Surrogate-model predictions

Formula, System, Functional, Remark, "-2/-4 level, VBM-referenced [eV]"
monoclinic HfO2, nearest-neighbor pair of interstitial F and Li in place of one Hf atom, ML-estimated HSE06, shallow levels aren't counted, 2.53